Estimates, from a fitted model

For each compound: ML-estimated static dielectric constant; ML-estimated Debye temperature [K]; ML-estimated formation enthalpy [eV/at.]
Na8Sc2Ti3Zn3O16 19.0 540 -2.61
Fe1.597Co0.588Ru0.8O4 17.2 480 -1.46
La2GeO4(CH2) 15.5 330 -2.15
CaHfTeO6 12.3 430 -2.65
CoSrO2 12.3 360 -2.17
FeCu2O5 14.5 390 -0.90
BaTiZn3O9 12.6 390 -1.87
Ba2Mg0.96Zn0.04WO6 18.4 420 -3.01
Ni2MgWO6 13.2 500 -2.05
ErLiTi2O6 35.4 540 -3.35
Mg3SiMoO8 8.9 570 -2.80
Cd0.9Al0.1O 15.0 320 -1.54
RbLaW2S8 11.3 180 -1.07
YTiNb2FeO10 32.0 510 -2.96
V1.97Ho0.03O5 19.3 440 -2.33
KTa3Se2O12 29.7 310 -2.29